ML estimates for known or invented materials (not first-principles results):

At the ML-r²SCAN level, BaZrGe₂O₇ (100) (space group C2) (from the bulk band edges) shows an ionization energy of 7.81 eV. According to ML-HSE06, ZnHg₂S₃ (100) (space group Imm2) (from the bulk band edges) has an ionization energy of 6.20 eV. At the ML-r²SCAN level, the (001) surface of Y3BiO6 (space group P21) (from the bulk band edges) shows an ionization energy of 4.46 eV. At the ML-HSE06 level, the (12-1) surface of P3AsSe6 (space group P21/m) (from the bulk band edges) shows an ionization energy of 5.41 eV. At the ML-r²SCAN level, a (100)-oriented surface of thallium tetrafluoroaluminate (TlAlF₄) (space group I4/mcm) (from the bulk band edges) shows an ionization energy of 7.47 eV. At the ML-r²SCAN level, a (112)-oriented surface of cesium stannate (Cs₂SnO₃) (space group Cmcm) (from the bulk band edges) shows an ionization energy of 4.23 eV. At the ML-r²SCAN level, IrSi₃As₃ (101) (space group P2₁) (from the bulk band edges) shows an ionization energy of 5.36 eV. According to ML-r²SCAN, Sr₄LuTaO₈ (010) (space group Cmmm) (from the bulk band edges) has an ionization energy of 3.92 eV. According to ML-HSE06, BeRuF₆ (10-1) (space group P-1) (from the bulk band edges) has an ionization energy of 9.29 eV. According to ML-HSE06, BaTiN₂ (100) (space group Cmce) (from the bulk band edges) has an ionization energy of 2.87 eV. At the ML-HSE06 level, the (010) surface of HfS4 (space group C2/c) (from the bulk band edges) shows an ionization energy of 5.98 eV. At the ML-HSE06 level, the (10-17) surface of Zn3In2Te6 (space group R3) (from the bulk band edges) shows an ionization energy of 5.62 eV.